Learned estimates of DFT results for possibly hypothetical materials (not simulated directly):

With ML-r2SCAN+rVV10 with HSE06 band edges, we obtain for ZrNCl monolayer supported on Cu (111) (remark: this method failed a lab check) an electron barrier of 0.20 eV.

Calculations on PtInS4 (P-1) with ML-GW (G0W0 from r2SCAN) yield an estimated band gap of 1.24 eV.